Machine-learning estimates, not calculations

ML-estimated r2SCAN+rVV10 gives TbHg(110) deposited on ScAl₃(110) an interfacial work of separation of 2.17 J/m2.
ML-estimated r2SCAN+rVV10 gives Nb₃Te(110) deposited on Nb₃Pt(110) an interfacial work of separation of 6.26 J/m2.
ML-estimated r2SCAN+rVV10 predicts that Zn(0001) on AlPO4(10−12) (berlinite structure) (remark: this method failed a lab check: a work of adhesion's change between two substrates) has an interfacial work of separation of 0.28 J/m2.
ML-estimated r2SCAN+rVV10 predicts that LaGa₂(0001) deposited on YI₃(0001) (remark: this method failed a lab check: work of separation) has an interfacial work of separation of 0.97 J/m2.
ML-estimated r2SCAN+rVV10 predicts that P63/mmc Re(10-10) on Cmce CoGe2(110) has an interfacial work of separation of 4.37 J/m2.
ML-estimated r2SCAN+rVV10 gives LuMg(110) deposited on ScB₂(112̄0) an interfacial work of separation of 3.99 J/m2.
ML-estimated r2SCAN+rVV10 predicts that Cu₂SnTe₃(010) deposited on K₃Bi(0001) (remark: this method failed a lab check: work of separation) has an interfacial work of separation of 0.84 J/m2.
ML-estimated r2SCAN+rVV10 gives Pt(111) deposited on CuGaTe₂(110) (remark: this method failed a lab check: work of separation) an interfacial work of separation of 2.03 J/m2.